Rough figures, taken from calculations and perturbed at random

Q: What does approximate hybrid DFT (HSE06) give for Al on Hf's site next to Ta on Hf's site in HfO2 (Pca21)?
A: The E(0/-1) - E_VBM is 4.77 eV.